All results below come from a machine-learned surrogate that estimates what the named method would give; none is a calculation or measurement. Some random noise has been added.

With the ML-estimated HSE functional, the association energy (energy cost of separating the pair) for neutral defects for the Sc(Ge)–Sr(Si) pair in zinc blende SiGe (compositionally ordered alloy) works out to 2.87 eV.
Note that the ML-estimated HSE complex binding energy (neutral pair from neutral constituents, isolated defects minus complex) for rhenium on the silicon site next to hydrogen on the germanium site (Re_Si–H_Ge) in zinc-blende Si₀.₅Ge₀.₅ (an ordered alloy) is 2.3 eV.
For the Al$_{\mathrm{i}}$–H$_{\mathrm{Si}}$ center in zinc-blende SiGe (F$\bar{4}$3m, ordered alloy phase), ML-estimated HSE gives the pair binding energy (> 0 is attractive) for neutral pair from neutral constituents as about 4.37 eV.
Evaluating the stepwise interstitial binding energy for α-Ge containing an extra Co atom between lattice sites attached to a dopant-vacancy complex of composition Te4V (remark: all defects neutral) with ML-estimated HSE gives about 1.8 eV.
